| Formula | Space group | Method | Birefringence at a wavelength of 589 nm |
|---|---|---|---|
| Zn₂Sc₂O₅ | Cc, no. 9 | ML-r2SCAN shifted to the HSE06 gap | 0.029 |
| NaGaWO₅ | C2/c, no. 15 | ML-r2SCAN shifted to the HSE06 gap | 0.075 |
| TlSrPSe₄ | P2₁/m, no. 11 | ML-r2SCAN+rVV10 shifted to the HSE06 gap | 0.132 |
| Rb₃NaIrO₄ | C2/c, no. 15 | ML-r2SCAN shifted to the HSE06 gap | 0.26 |
| AgP₁₀ | P-1, no. 2 | ML-r2SCAN+rVV10 shifted to the HSE06 gap | 0.59 |
| CsTi₂I₄Cl₂ | R3, no. 146 | ML-r2SCAN+U+rVV10 shifted to the HSE06 gap | 0.30 |
| K₃Al₂Sb₃ | P2₁/m, no. 11 | ML-r2SCAN+rVV10 shifted to the HSE06 gap | 0.53 |
| Si₁₆H₁₅ClO₂ | P-1, no. 2 | ML-r2SCAN+rVV10 shifted to the HSE06 gap | 0.235 |
| MgRhF₅ | C2, no. 5 | ML-r2SCAN+U shifted to the HSE06 gap | 0.089 |
| C₁₂H₉Cl₃N₂Zn | P-1, no. 2 | ML-r2SCAN+rVV10 shifted to the HSE06 gap | 0.48 |
| C14H26CdN2O14S2 | P-1 | ML-r2SCAN+rVV10 shifted to the HSE06 gap | 0.32 |
| KVOBr₄ | C2, no. 5 | an ML model of an independent-particle absorption spectrum (r2SCAN+rVV10, shifted to HSE06's gap) | 0.91 |
| CsBi₂VO₆ | P2₁/m, no. 11 | ML-r2SCAN+rVV10 shifted to the HSE06 gap | 0.106 |
| Mg₂Fe₅(AsO₄)₆ | P4mm, no. 99 | ML-r2SCAN+U shifted to the HSE06 gap | 0.040 |
| C₄H₁₅N₅O₅S | P-1, no. 2 | ML-r2SCAN+rVV10 shifted to the HSE06 gap | 0.179 |
| Cs3CeTb2Te6 | Pmn21 | ML-r2SCAN+rVV10 shifted to the HSE06 gap | 0.119 |
| LiBiF₄ | P4/mmm, no. 123 | ML-r2SCAN shifted to the HSE06 gap + spin-orbit coupling | 0.032 |
| O₉H₇N₇ | Pc, no. 7 | ML-r2SCAN+rVV10 shifted to the HSE06 gap | 0.37 |
| PbNi₂HfO₆ | R3, no. 146 | ML-r2SCAN shifted to the HSE06 gap | 0.069 |
| Cs₂RaO₂ | R-3m, no. 166 | ML-r2SCAN shifted to the HSE06 gap | 0.041 |
| Si₁₀H₈F₂O₂ | P-1, no. 2 | ML-r2SCAN+rVV10 shifted to the HSE06 gap | 0.47 |
| C₁₄H₁₀IB₃ | Cc, no. 9 | ML-r2SCAN+rVV10 shifted to the HSE06 gap | 0.45 |
| FrAgMnF6 | Pm | ML-r2SCAN+U shifted to the HSE06 gap | 0.074 |
| SrCr₂SnO₆ | R3, no. 146 | ML-r2SCAN+U shifted to the HSE06 gap | 0.033 |